{"formula": "orthorhombic Ir2Cr", "sg": "Immm", "case": "neutral Ir vacancy defect, Ir-rich", "xc": "ML-DFT (r2SCAN)", "total moment difference (final − initial) [μB]": 0.38}
{"formula": "triclinic ZrHf3Ca4O12", "sg": "P-1", "case": "neutral Ca vacancy defect, Ca-rich", "xc": "ML-DFT (r2SCAN)", "total moment difference (final − initial) [μB]": 1.42}
{"formula": "hexagonal ZrN2", "sg": "P6/mmm", "case": "neutral N vacancy defect, N-rich", "xc": "ML-DFT (r2SCAN)", "total moment difference (final − initial) [μB]": 0.04}
{"formula": "hexagonal TiCs2F6", "sg": "P6_3mc", "case": "neutral Ti vacancy defect, Ti-rich", "xc": "ML-DFT (r2SCAN)", "total moment difference (final − initial) [μB]": 0.27}
{"formula": "cubic HgCaRb2F6", "sg": "Fm-3m", "case": "neutral F vacancy defect, F-rich", "xc": "ML-DFT (r2SCAN)", "total moment difference (final − initial) [μB]": 0.99}
{"formula": "triclinic In13BaO18", "sg": "P1", "case": "neutral O vacancy defect, O-rich", "xc": "ML-r2SCAN+U", "total moment difference (final − initial) [μB]": -0.01}
{"formula": "tetragonal AgLaBa2F8", "sg": "I4/mmm", "case": "neutral F vacancy defect, F-rich", "xc": "ML-DFT (r2SCAN)", "total moment difference (final − initial) [μB]": 1.03}
{"formula": "tetragonal ordered ZnTe0.5S0.5", "sg": "P-4m2", "case": "neutral Zn vacancy defect, Zn-rich", "xc": "ML-DFT (r2SCAN)", "total moment difference (final − initial) [μB]": 0.00}